compound & space group & functional & estimated bandgap [eV] \\
\hline
Os2La2ICl & P-3m1, no. 164 & ML-hybrid DFT (HSE06) & 0.00 \\